Surrogate-model predictions

With surrogate r2SCAN+rVV10, we obtain for Ga(010) on Ni2Si(210) (Co2Si structure) (remark: this method has passed no lab check, and failed one on pairs that react) a work of separation of 2.7 J/m².